Values estimated by a neural network for possibly hypothetical materials (not calculations).

ML-r2SCAN+rVV10 with HSE06 band edges run on CaZnS2 (Pmn21), Ca on Zn's site, in the growth that favours it most (remark: further charges may be stable) finished: formation energy (EF = Eg/2) = 0.56 eV
ML-r2SCAN with HSE06 band edges run on AgAlP₂S₆ (Fdd2), Se-for-S substitution, in the growth that favours it most (remark: further charges may be stable) finished: formation energy (EF = Eg/2) = 0.01 eV
an ML model of the study of a defect (r2SCAN+rVV10, against HSE06's band edges) run on tin monoxide (SnO) (Pmn2₁), Cr-for-Sn substitution (remark: further charges may be stable) finished: defect formation energy at mid-gap under the most favorable growth conditions = 1.81 eV
ML-r2SCAN with HSE06 band edges run on Ba₃V₂NiPbWO₁₃ (P2₁/c), N-for-O substitution, in the growth that favours it most (remark: further charges may be stable) finished: formation energy (EF = Eg/2) = 2.55 eV
ML-r2SCAN+rVV10 with HSE06 band edges run on lanthanum phosphide (LaP) (F4̄3m), Zr-for-La substitution, in the growth that favours it most (remark: further charges may be stable) finished: formation energy (EF = Eg/2) = 0.76 eV
ML-r2SCAN with HSE06 band edges run on BaNdGaO₄ (P2₁2₁2₁), H in an interstitial position, in the growth that favours it most (remark: further charges may be stable) finished: formation energy (EF = Eg/2) = 0.87 eV
an ML model of the study of a defect (r2SCAN+rVV10, against HSE06's band edges) run on LaBiOSe₂ (P4/nmm), H in an interstitial position (remark: further charges may be stable) finished: defect formation energy at mid-gap under the most favorable growth conditions = 0.45 eV
ML-r2SCAN+rVV10 with HSE06 band edges run on CaHgCd₂Se₄ (I4̄2m), Hg vacancy, in the growth that favours it most (remark: further charges may be stable) finished: formation energy (EF = Eg/2) = 1.90 eV
ML-r2SCAN with HSE06 band edges run on Rb₂IrH₇ (C2/c), Ir vacancy, in the growth that favours it most (remark: further charges may be stable) finished: formation energy (EF = Eg/2) = 2.56 eV
an ML model of the study of a defect (r2SCAN+rVV10, against HSE06's band edges) run on Al₂BiP (I4̄2d), Se in an interstitial position (remark: further charges may be stable) finished: defect formation energy at mid-gap under the most favorable growth conditions = 3.04 eV
an ML model of the study of a defect (r2SCAN+rVV10, against HSE06's band edges) run on MgHg2Cd2Se5 (I-4m2), interstitial Ni (remark: further charges may be stable) finished: defect formation energy at mid-gap under the most favorable growth conditions = 1.08 eV
ML-r2SCAN with HSE06 band edges run on platinum dioxide (PtO₂) (Pbcn), H in an interstitial position, in the growth that favours it most (remark: further charges may be stable) finished: formation energy (EF = Eg/2) = 0.85 eV
ML-r2SCAN+rVV10 with HSE06 band edges run on AgGaTeSe (Cc), F-for-Se substitution, in the growth that favours it most (remark: further charges may be stable) finished: formation energy (EF = Eg/2) = 1.64 eV
ML-r2SCAN with HSE06 band edges run on trigonal potassium hexafluorogermanate, Zr-for-F substitution, in the growth that favours it most (remark: further charges may be stable) finished: formation energy (EF = Eg/2) = 2.56 eV
ML-r2SCAN with HSE06 band edges run on zirconium nickel tin (ZrNiSn) (F4̄3m), B-for-Sn substitution, in the growth that favours it most (remark: further charges may be stable) finished: formation energy (EF = Eg/2) = 3.20 eV
ML-r2SCAN with HSE06 band edges run on LiSr₄BiTe₃ (P4/nmm), P-for-Te substitution, in the growth that favours it most (remark: further charges may be stable) finished: formation energy (EF = Eg/2) = 0.42 eV